Read every value below as a machine-learned estimate of what the stated method would give, not as a calculation or measurement. Some random noise has been added.

In ML-predicted HSE06, the neutral-pair binding energy (positive when the pair is more stable than its separate neutral parts) associated with a complex of Cr substituting for Si and a substitutional Co atom at nearest-neighbour separation in silicon is 1.25 eV.
What does ML-predicted r2SCAN give for the dopant segregation energy (positive if the dopant prefers the semiconductor interior to every interface site) of the P_Si substitutional defect at the Y/Si(111) interface (remark: an idealized interface)? about -2.6 eV.
ML-predicted r2SCAN puts the relaxed separation energy per unit area for an overlayer of Al3Sc(111) on Ti-ended TiB2(0001) (aluminium diboride structure) with Si at a coverage of 0.12 ML at the buried interface (remark: not checked against measurements) at about 3.18 J/m².
With the ML-predicted r2SCAN functional, the relaxed separation work (lower of the values for leaving the impurity on the film or on the substrate) for a film of Al(001) on LaScO3(100) (orthorhombic perovskite structure) with an amount of Ti equivalent to 0.42 ML at the interface (remark: not checked against measurements) works out to 1.9 J/m².
With exchange and correlation described by ML-predicted r2SCAN+rVV10, the interfacial work of separation (both surfaces relaxed, impurity retained by the one that binds it more strongly) for the Na(110)/B-ended rhombohedral MoB2-type MoB2(0001) boundary decorated with F impurities at 2.8e14 cm⁻² (remark: this method has passed no lab check, and failed one on pairs that react) is about 2.1 J/m².
If ML-predicted r2SCAN is used for the Fe(110)/MnP-type NiGe(011) interface after the addition of N impurities at 4.7e14 cm⁻² (remark: not checked against measurements), the resulting work of separation (relaxed, with the impurity staying on whichever surface gives the lower energy) is 2.3 J/m2.
In this work, the dopant segregation energy for the TaB2 (AlB2 type)/Si(111) interface with Zr at an interstitial site (remark: an idealized interface) at the ML-predicted r2SCAN level is -1.7 eV.
Note that the ML-predicted HSE06 neutral-pair binding energy (positive when the pair is more stable than its separate neutral parts) for a defect pair in bixbyite Y2O3 with an extra N atom between lattice sites next to a single S interstitial is 2.3 eV.
